compound & symmetry & theory & highest figure of merit for piezoelectric energy harvesting [GPa] \\
\hline
LaSiNbO$_6$ & P4$_2$nm, #102 & ML-DFT-r2SCAN & 11.63 \\
orthorhombic HfRbK3Se4 & #29 & ML-r2SCAN+rVV10 and r2SCAN & 0.78 \\
Pr13Gd3O24 & C2 & ML-r2SCAN and HSE06 & 0.00 \\
bismuth indate & R3c, #161 & ML-r2SCAN+U and HSE06 & 45.27 \\
Fe$_{23}$O$_{32}$ & P-4m2, #115 & ML-DFT-r2SCAN & 0.62 \\
Cu$_2$Ca(PO$_4$)$_2$ & P1, #1 & ML-r2SCAN and HSE06 & 4.97 \\
Zn$_2$MgO$_3$ & Imm2, #44 & ML-DFT-r2SCAN & 11.61 \\
Rb$_6$Ba$_3$HfSe$_8$ & R3m, #160 & ML-DFT-r2SCAN & 0.08 \\
Se$_4$SbPO & I4mm, #107 & ML-DFT-r2SCAN & 0.21 \\
Cu$_2$CdSiO$_4$ & Pmn2$_1$, #31 & ML-DFT-r2SCAN & 11.97 \\
Li$_2$SrGeS$_4$ & I-42m, #121 & ML-DFT-r2SCAN & 1.70 \\
Ni$_2$Si(P$_2$O$_7$)$_2$ & I-4m2, #119 & ML-r2SCAN+U and HSE06 & 0.63 \\
RhCSe & P2$_1$3, #198 & ML-DFT-r2SCAN & 0.35 \\
Mo$_2$SeO$_3$ & P3m1, #156 & ML-r2SCAN+rVV10 and r2SCAN & 1.16 \\
Ca4SbPO & I4mm & ML-DFT-r2SCAN & 0.53 \\
ordered Mg$_{0.5}$Cd$_{0.5}$Se & P-42$_1$c, #114 & ML-r2SCAN+rVV10 and r2SCAN & 0.96 \\